Estimated by a model fitted to DFT

[ML-HSE06] aluminum nitride (AlN), O-Ni pair (O_{N}–Ni_{i}): binding energy (positive if they attract) (O_N(-1) + Ni_i(0) → O_N–Ni_i(-1)) = 0.99 eV
[estimated HSE06] beta-Ga2O3, In-O pair (InGa–OGa): binding energy (positive if they attract) (In_Ga(0) + O_Ga(-2) → In_Ga–O_Ga(-2)) = 0.39 eV
[ML-HSE06] rhombohedral LaAlO3 (R-3c), Hf on Al's site next to Ti on Al's site: binding energy (positive if they attract) (between neutral defects) = 0.14 eV
[surrogate HSE06] 4H-SiC, Zn-N pair (Zn_{Si}–N_{i}): binding energy (positive if they attract) (Fermi level at the conduction band's bottom) = -0.7 eV
[ML-predicted HSE06] cadmium telluride (CdTe), Si-F pair (Si_{Te}–F_{i}): binding energy (positive if they attract) (Si_Te(0) + F_i(-1) → Si_Te–F_i(-1)) = 0.54 eV
[surrogate HSE06] wurtzite ZnO (P63mc), Na on Zn's site next to interstitial Co: binding energy (positive if they attract) (Na_Zn(-1) + Co_i(+3) → Na_Zn–Co_i(+2)) = 1.94 eV
[surrogate HSE06] monoclinic HfO2 (P2_1/c, no. 14), Co-H pair (Co_{i}–H_{i}): binding energy (positive if they attract) (Fermi level at mid-gap) = -0.01 eV
[surrogate HSE06] corundum (Al2O3), Zn-F pair (Zn_{Al}–F_{i}): binding energy (positive if they attract) (Zn_Al(-1) + F_i(0) → Zn_Al–F_i(-1)) = 0.35 eV
[ML-predicted HSE06] magnesium oxide (MgO), Hf-Sc pair (HfMg–ScMg): binding energy (positive if they attract) (Fermi level at the valence band's top) = -0.85 eV
[estimated HSE06] sinoite (Si2N2O), H-Li pair (H_{i}–Li_{i}): binding energy (positive if they attract) (Fermi level at the conduction band's bottom) = -0.21 eV
[ML-estimated HSE06] anatase TiO2 (I41/amd), interstitial Cu next to interstitial Li: binding energy (positive if they attract) (Cu_i(+3) + Li_i(+1) → Cu_i–Li_i(+4)) = -0.11 eV
[ML-estimated HSE06] cubic Y2O3 (Ia-3), Ca on Y's site next to Mg on Y's site: binding energy (positive if they attract) (Ca_Y(-1) + Mg_Y(0) → Ca_Y–Mg_Y(-1)) = 0.23 eV
[ML-estimated HSE06] alpha-quartz SiO2 (P3_221, no. 154), Li-Li pair (Li_{Si}–Li_{i}): binding energy (positive if they attract) (Li_Si(+1) + Li_i(+1) → Li_Si–Li_i(+2)) = 0.15 eV
[surrogate HSE06] zinc-blende ZnSe (F-43m), La on Zn's site next to Si on Zn's site: binding energy (positive if they attract) (between neutral defects) = 0.41 eV
[ML-predicted HSE06] gallium arsenide (GaAs), In-Sr pair (InGa–SrGa): binding energy (positive if they attract) (In_Ga(0) + Sr_Ga(0) → In_Ga–Sr_Ga(0)) = 0.02 eV
[ML-predicted HSE06] A-type La2O3, Ag-C pair (AgLa–CLa): binding energy (positive if they attract) (Ag_La(0) + C_La(+2) → Ag_La–C_La(+2)) = 0.91 eV